- C10H20NiN10O10 (P-1): ML-r2SCAN+rVV10 shifted to the HSE06 gap Δn (long-wavelength limit) 0.37